| formula | method | remark | work of interfacial separation [J m-2] |
|---|---|---|---|
| cubic LuS(100)/trigonal SrSb2O6(10-12) | ML-r2SCAN+rVV10 | this method failed a lab check | 3.50 |